Estimates from a network trained on simulations for materials that may not exist (not first-principles results).

formula, symmetry, system, functional, remark, E_vac − E_VBM [eV]
AlGaAs2, Pmc21, (110) surface, ML-r2SCAN+rVV10, -, 5.43
Al₈Mg₈ScSr₂CsN₁₆(3 1 0) surface, I4/m, -, ML-DFT-r2SCAN, -, 2.87
Na2Pb3ZrS6, C2/m, (20-1) surface, ML-DFT-r2SCAN, -, 4.59
CsNbF6, Fm-3m, (100) surface, ML-DFT-r2SCAN, -, 9.67
CaMnSiO4, Pnma, (100) surface, ML-r2SCAN+U+rVV10, -, 3.90
Ca₈I₂O₁₅(0001) surface, P3̄1m, -, ML-DFT-r2SCAN, -, 5.69
Sr₄SiSe₂(202̄1) surface, P6₃/mmc, -, ML-DFT-r2SCAN, -, 2.62
CdFe2SiO6, Fd-3m, (111) surface, ML-r2SCAN+U, -, 5.62
monoclinic lanthanum dititanate(1 1 0) surface, -, -, ML-DFT-r2SCAN, -, 6.13
IrY₆Rb₇S₁₄(31̄2̄4) surface, R3̄, -, ML-DFT-r2SCAN, -, 3.67
AlBN₂(0 1 1) surface, Pna2₁, -, ML-DFT-r2SCAN, -, 5.83
SnMg₂SiP₄(0 1 0) surface, Pc, -, ML-r2SCAN+rVV10, -, 5.58
WGaSeS₂(0 0 1) surface, I4/mmm, -, ML-r2SCAN+D4, -, 5.04
TaLi₃Te₄(0 1 0) surface, C2/c, -, ML-r2SCAN+rVV10, -, 5.23
InLa₃O₆(1 1 0) surface, Cmc2₁, -, ML-DFT-r2SCAN, -, 5.11
Mn₃Te₂O₈(1 0 0) surface, P4₃32, -, ML-r2SCAN+U, -, 5.17
AgYBaS₃(3 0 1̄) surface, P2₁/m, -, ML-r2SCAN+rVV10, -, 4.63
Cu₂Ba₃K₂Sb₂S₁₀(1 1 2) surface, P1̄, -, ML-r2SCAN+rVV10, -, 4.43
Sn₃Cd₃Y₆As₄N₈(0 0 1) surface, C2/m, -, ML-r2SCAN+rVV10, -, 4.51
NaK₃Te₂As₄Se₆(1 1 1̄) surface, P1̄, -, ML-DFT-r2SCAN, -, 4.82
Ho₂H₉C₁₈Se₂F₅(1 0 0) surface, Pnn2, -, ML-DFT-r2SCAN, 4f levels left out, 5.16
Np₅NaS₈(2 1 0) surface, I4̄, -, ML-DFT-r2SCAN, -, 3.90
Zn₃Cu₂S₄(011̄2) surface, P3, -, ML-DFT-r2SCAN, -, 5.18
C10H6N2O4S2, P21/c, (011) surface, ML-r2SCAN+rVV10, -, 5.76
Be3SiPN5, C2, (10-3) surface, ML-DFT-r2SCAN, -, 6.01
EuC2O2N2, R3c, (11-20) surface, ML-DFT-r2SCAN, -, 2.87
Al₂CuPN₄(0 0 1) surface, I4̄2m, -, ML-r2SCAN+rVV10, -, 4.72
Ir2SiTe3, P21, (10-1) surface, ML-DFT-r2SCAN, -, 4.98
ScNbF₅(1 1 0) surface, C2/c, -, ML-DFT-r2SCAN, -, 4.23
La2RhO6, P42/mnm, (110) surface, ML-r2SCAN+U, -, 5.87
YSbBr₆(0 0 1) surface, C2, -, ML-r2SCAN+rVV10, -, 7.02
MoIn₂O₆(1 0 0) surface, Pca2₁, -, ML-DFT-r2SCAN, -, 7.41